Approximate values from a learned model for real and hypothetical materials (not first-principles results).

With an ML model of a learned potential, we obtain for GeAsTeS glass (atomic ratio Ge:As:Te:S = 10:30:43:17) a mass per unit volume of 4.73 g/cm3.
Calculations on the Sr3In2As4 (100) surface in Pnnm (from the bulk band edges) with ML-r2SCAN+rVV10 yield an ionization potential of 3.44 eV.
Calculations on Ti2Ta2Y3Ga in P4/mmm with ML-LDA yield a modulus of elasticity in shear of 37.5 GPa.
With ML-HSE06, we obtain for RhSCl in F-43m an estimated bandgap energy of 2.25 eV.
With ML-r²SCAN, we obtain for ZnS (001) covered by Hf2Ni an interface energy per unit area of -0.35 J m⁻².
With ML-r2SCAN+rVV10, we obtain for amorphous Ge34S45Te21 (remark: a learned potential made the glass) a density (d) of 3.73 g/cm3.
With ML-r2SCAN+U+rVV10, we obtain for Ir14PdBr9Cl35 in P4mm an electron effective mass of 9.3 mₑ.
Calculations on monolayer Sb2Te3 on ZrSiTe with ML-r2SCAN+rVV10 with HSE06 band edges (remark: this method failed a lab check) yield a Schottky barrier Φ_n of 0.39 eV.